According to ML-DFT (r2SCAN), YbZr₃Ga₅Si₂ in P2/m, No. 10 has an ε_2^inter(0.5 eV) of 54.
At the ML-r2SCAN+rVV10 level, a (2 0 -1)-oriented surface of B₂S₂O₉ in C2, No. 5 shows a predicted E_g,surf of 6.94 eV.
At the ML-r2SCAN+rVV10 level, CuPd (110)/MgSiN₂ (100) (β-NaFeO2 structure) (remark: this method failed a lab check) shows an angle of contact of 83 °.
According to ML-DFT (r2SCAN), La8AuIr4 in R-3m has a speed of sound (longitudinal) of 2.70 km s⁻¹.
At the ML-r2SCAN+rVV10 level, SnIrO4 in P21/c shows a P(E_F) of -31 %.
At the ML-DFT (r2SCAN) level, S₅O₄(TeO₃)₂Br₃ in C2/m, No. 12 shows a ΔE(VB1–VB2) of 0.197 eV.
At the ML-r2SCAN+rVV10 level, Ca2AgSb in Fm-3m shows a specific heat at constant volume at 298 K of 0.311 kJ/(kg K).
According to ML-DFT (r2SCAN), NdSF in P4/nmm, No. 129 has a vibrational Helmholtz energy A_vib at 50 K of 39.0 meV atom⁻¹.
At the ML-r2SCAN+SOC level, Rb₃LaSb₂Te₆ in C2/m, No. 12 shows a spin-splitting coefficient α_CB of 0.0000 eV Å.
At the ML-DFT (r2SCAN) level, LaCaIr₂Ga₄ in P-6m2, No. 187 shows a predicted band gap in the presence of spin-orbit coupling of 0.00 eV.
At the ML-DFT (r2SCAN) level, Ac₄CoN in P-62m, No. 189 shows a predicted band gap in the presence of spin-orbit coupling of 0.00 eV.
At the ML-DFT (r2SCAN) level, Zn₂SeTe in P-4m2, No. 115 shows a maximum phonon gap of 1 cm^-1.
At the ML-r2SCAN+rVV10 shifted to the HSE06 gap level, Bi2ScO4I in P4/mmm shows a birefringence value (Δn) at λ = 589 nm of 0.140.
According to ML-DFT (r2SCAN), CeIr₃Nb₂ in P6/mmm, No. 191 has a crystal density of 13.7 g/cm^3.
According to ML-DFT (r2SCAN), Ba₃Al₂O₆ in I2₁3, No. 199 has a vibrational Helmholtz energy A_vib at 1000 K of -275 meV atom⁻¹.
According to ML-DFT (r2SCAN), TiPd5Ni in P4/mmm has a bandwidth of spin-wave excitations of 163 meV.
According to ML-r2SCAN+rVV10 shifted to the HSE06 gap, V₂WO₈ in Cmm2, No. 35 has an optical absorption edge at 10 μm⁻¹ (direct transitions only) of 3.52 eV.
According to ML-DFT (r2SCAN), Ti2Ga3CoIrSe9 in P4/mmm has a magnetic moment of 0.001 μB/atom.
At the ML-DFT (r2SCAN) level, Be₂Si₂AsP₃ in C2, No. 5 (300 K) shows a τ_median of heat-conducting phonons of 113 ps.
According to ML-DFT (r2SCAN), Y₂AlB₂ in Cmmm, No. 65 has an ε_2^inter(2 eV) of 14.5.
According to ML-r2SCAN+SOC, CsThS₂F in P4₁2₁2, No. 92 has a valence-band spin-splitting coefficient α of 0.0715 eV Å.
According to ML-DFT (r2SCAN), SrLaMg₂Sn₄N₂ in C2, No. 5 has a C33 of 97 GPa.
At the ML-hybrid DFT (HSE06) level, Nb₂O₅ (niobium(V) oxide) in Pbam, No. 55 shows an electronic polarizability α_e of 12.7 Å³ per formula unit.
According to ML-r2SCAN+rVV10, RuAl (110)/CaWO₄ (001) (scheelite structure) (remark: this method failed a lab check) has an angle of contact of 133 °.
According to ML-r2SCAN+U, K₃Sm₃MnZnO₉ in P4/nmm, No. 129 (300 K) has a phonon thermal diffusivity D_ph of 1.24 mm²/s.
At the ML-DFT (r2SCAN) level, Ca₂IrSi₃ in P6/mmm, No. 191 shows a ρ_0 × λ of 20.0 ×10⁻¹⁶ Ω m².
According to ML-r2SCAN+U, BaTiRhO₆ in P312, No. 149 (300 K) has a phonon thermal conductivity for a grain size of 100 nm of 2.24 W m⁻¹ K⁻¹.
According to ML-DFT (r2SCAN), Dy₂YbS₄ in Pnma, No. 62 has a bulk modulus of 69 GPa.
At the ML-hybrid DFT (HSE06) level, BaZnBe2(BO3)2F2 in P-3 shows a refractive index anisotropy (Δn) of 0.069.
According to ML-DFT (r2SCAN), Hf4AuC2Sb in P-6m2 has an average sound speed v_avg of 2.48 km s⁻¹.
At the ML-DFT (r2SCAN) level, Sr₄Ca₄Tl₄ClF₇ in I4mm, No. 107 shows an intensity reflection coefficient at 650 nm of 49.4 %.